Throughout this document, values are a machine-learned model's estimates of what the named functional would produce, not calculations or measurements. Some random noise has been added.

In the ML-estimated HSE06 hybrid DFT description of Ti_Zn–Va_Zn in B4 zinc oxide, the binding energy (positive if they attract) (between neutral defects) is 3.6 eV.
Method: ML-estimated HSE06 hybrid DFT; property: E_bind (neutral defects, energy released on pairing); structure: a vacancy of Ti next to Sb on Ti's site in anatase TiO2 (I41/amd); value: 3.2 eV.
The ML-estimated HSE06 hybrid DFT functional places the binding energy (positive if they attract) (between neutral defects) for the Fᵢ–V_W complex in 2H-WSe₂ (P6₃/mmc) at 1.4 eV.
Next is vanadium incorporated on the Ga sublattice neighboring an In vacancy in CuAu-I ordered InGaAs<sub>2</sub> (long-range-ordered alloy), where ML-estimated HSE06 hybrid DFT puts the E<sub>bind</sub> for neutral defects (isolated defects minus complex) at 1.16 eV.
The ML-estimated HSE06 hybrid DFT value of the binding energy (positive if they attract) (between neutral defects) for a Re–Ti defect pair (Re_Sc–Ti_Sc) in C-type Sc2O3 is 0.5 eV.
